compound; symmetry; functional; m*_DOS,h [m_e]
WSr3O6; Pmmn, #59; ML-r2SCAN; 8
Be14H11Cl2P; P21; ML-r2SCAN+rVV10; 5
BaGaPO; P63mc; ML-r2SCAN; 1.4
FeSc3B4O12; C2, #5; ML-r2SCAN; 3.7
Na3POSe3; Cmc2_1, #36; ML-r2SCAN; 3.3
Cu3Mg2Cs2F11; Cc, #9; ML-r2SCAN+U; 13
K2Cd3(P2O7)2; P-1; ML-r2SCAN; 8
ScFrF4; P2_1/c, #14; ML-r2SCAN+U; 12
HfBa2Se4; P2_1/m, #11; ML-r2SCAN+rVV10; 2.1
YGaTe3; Cmcm, #63; ML-r2SCAN+rVV10; 0.8
Na2FeSbO7C; P2_1/m, #11; ML-r2SCAN+U; 13
AlCa3P3; Pnma, #62; ML-r2SCAN+rVV10; 1.2
LiRbBeF4; P21/m; ML-r2SCAN; 13
LaSr2SbO6; Cm, #8; ML-r2SCAN; 6
CdTiB2O6; R-3, #148; ML-r2SCAN; 4
PdGeTeO6; P-31c, #163; ML-r2SCAN; 16
Cr2Ba2NaF11; I4/mmm, #139; ML-r2SCAN+U; 24
Gd3RbF10; P6_3mc, #186; ML-r2SCAN; 16
InMg2LiTe4; I-42m, #121; ML-r2SCAN+rVV10; 1.9
Se12H10CdCl2N2O6; P2_1/c, #14; ML-r2SCAN+rVV10; 4
LaAgSi2O6; C2/c, #15; ML-r2SCAN; 10
NiGeO3; Pnna, #52; ML-r2SCAN; 5
Bi3Al5S12; Ia-3d; ML-r2SCAN; 2.9
Ga2HgTeS3; P1, #1; ML-r2SCAN+rVV10; 1.4